formula & space group & system & functional & remark & result \\
\hline
In(101) [I4/mmm]/GeTe(111) [Fm-3m] stack & - & - & ML-r2SCAN+rVV10 with HSE06 band edges & this method failed a lab check & electron barrier 0.27 eV \\
Mn3Co2IrO9 & P3m1 & - & ML-r2SCAN+U & - & plasma frequency 1.02 eV \\
Ag3Cr3TiS8 & Cm & - & ML-DFT-HSE06 & - & estimated band gap 1.43 eV \\
YF3 & P63/mmc & - & ML-DFT-r2SCAN & without LO-TO splitting & highest zone-center phonon 482 cm⁻¹ \\
V3Sn(111) [Pm-3n]/PtS2(0001) [P-3m1] stack & - & - & ML-r2SCAN+rVV10 with HSE06 band edges & this method failed a lab check & electron barrier 0.79 eV \\
amorphous Hf48La41Ta11 oxide & - & - & ML-r2SCAN with HSE06's shift & a learned potential made the glass; this method failed a lab check & estimated Tauc gap 5.24 eV \\
two-layer Pd5AlI2 & - & - & ML-r2SCAN+rVV10 & this method failed a lab check & work of separation 0.385 J/m² \\
Y9Ga5S21 & R3 & neutral S vacancy, sulfur-rich environment & ML-DFT-r2SCAN & - & formation energy 2.54 eV \\
monolayer WSe2 on Rh(111) & - & - & ML-r2SCAN+rVV10 with HSE06 band edges & this method failed a lab check & electron barrier 0.98 eV \\
Tb2ZrS5 & Pnma & (100) surface, from the bulk band edges & ML-DFT-r2SCAN & 4f levels left out & ionization energy 5.44 eV \\
amorphous Te85S10Si5 & - & - & ML-r2SCAN+D3 & a learned potential made the glass & estimated gap without tail states 0.92 eV \\
SrHfO3/Sr0.5Ba0.5TiO3 (substrate: KTaO3(001)) & - & - & an ML model of a dielectric-dependent hybrid + SOC & this method failed a lab check & hole barrier from the first layer into the second -0.79 eV \\